Learned estimates of DFT results for materials that may not exist.

Task: estimate the ML-r2SCAN+rVV10 with HSE06 band edges result for the Pt3Sn(111)/K-terminated cubic perovskite-structured KMgF3(001) interface.
Answer: electron barrier height 5.56 eV

Q: What does ML-r2SCAN+rVV10 give for a film of Fm-3m Ag(110) on Fm-3m TaC(100) (remark: this method failed a lab check)?
A: The work of separation is 1.62 J m⁻².

Q: What does ML-r2SCAN with HSE06 band edges give for Mo(Zn) in Zn2Mo3O8 (space group P63mc, #186) (under the most favorable growth conditions for the defect) (remark: further charges may be stable)?
A: The formation energy with the Fermi level at midgap is 0.35 eV.

Q: What does ML-HSE06 + spin-orbit coupling give for a Zn0.375Mg0.625Se0.625Te0.375/HgxMg1−xSe (x = 0.4375) heterostructure (substrate: GaSb(001)) (remark: this method failed a lab check)?
A: The ΔEv (first layer relative to the second layer) is 0.21 eV.